Estimates from a network trained on simulations for known or invented materials (not first-principles results).

[ML-r2SCAN+rVV10] amorphous Zn51Cu49 oxide (remark: a learned potential made the glass): formation energy = -1.31 eV/atom
[ML-r2SCAN+rVV10] amorphous In51Zn28Nb21 oxide (remark: a learned potential made the glass): formation energy = -2.04 eV/atom
[ML-r2SCAN+rVV10] amorphous Y₂O₃-ZnO (molar ratio 46:54) (remark: a learned potential made the glass): formation energy = -3.07 eV/atom
[ML-r2SCAN+rVV10] amorphous Te₅₉Ge₃₃Se₈ (remark: a learned potential made the glass): formation energy = 0.04 eV/atom